Learned estimates of DFT results for known or invented materials (not calculations).

According to ML-r²SCAN, CoO6PuY2 (P-1) (temperature: 300) has a mean lattice thermal conductivity with one isotope of each element at 300 K by the Boltzmann equation in r2SCAN of 4 W/(m K).
According to ML-r2SCAN+rVV10, In2Mg2S5 (R3m) has a mean lattice thermal conductivity with one isotope of each element at 300 K by the Boltzmann equation in r2SCAN of 6 W/(m K).
At the ML-r2SCAN+D4 level, BaSb2Th (I41/amd) (temperature: 300) shows a mean lattice thermal conductivity with one isotope of each element at 300 K by the Boltzmann equation in r2SCAN of 5 W/(m K).
According to ML-r²SCAN, CaO6Ta2 (C2/m) (at 300 K) has an isotopically pure lattice thermal conductivity of 8 W/(m K).
According to ML-r²SCAN, ordered Cs2SnI1.5Cl4.5 (C2/c) (temperature: 300) has a mean lattice thermal conductivity with one isotope of each element at 300 K by the Boltzmann equation in r2SCAN of 0.29 W/(m K).
At the ML-r2SCAN+rVV10 level, BaBiNa3Sb2Sr2 (Amm2) (temperature: 300) shows a mean lattice thermal conductivity with one isotope of each element at 300 K by the Boltzmann equation in r2SCAN of 1.6 W/(m K).
At the ML-r2SCAN+rVV10 level, BeHgTe2 (Pmn21) (at 300 K) shows an isotopically pure lattice thermal conductivity of 1.6 W/(m K).
At the ML-r²SCAN level, Ba2La2MgO6 (P-3m1) shows a mean lattice thermal conductivity with one isotope of each element at 300 K by the Boltzmann equation in r2SCAN of 1.9 W/(m K).
According to ML-r²SCAN, BaNd2MnTe5 (I4/mcm) (at 300 K) has an isotopically pure lattice thermal conductivity of 0.6 W/(m K).
According to ML-r2SCAN+rVV10, As2I2MgSi2 (R-3m) (temperature: 300) has a mean lattice thermal conductivity with one isotope of each element at 300 K by the Boltzmann equation in r2SCAN of 15 W/(m K).
At the ML-r²SCAN level, AlCa2NO2 (I4/m) (at 300 K) shows an isotopically pure lattice thermal conductivity of 4 W/(m K).
According to ML-r²SCAN, Ag6F4Ge3N4O4Zn3 (I-4) (temperature: 300) has a mean lattice thermal conductivity with one isotope of each element at 300 K by the Boltzmann equation in r2SCAN of 0.9 W/(m K).